Values estimated by a neural network (not calculations):

1. two-layer BiAsSe3: ML-r2SCAN+rVV10 (remark: this method failed a lab check) work of separation 0.30 J m-2
2. Ir host with Sb solute at T = 500 K: ML-DFT-r2SCAN ΔG_seg at grain boundaries -1.1 eV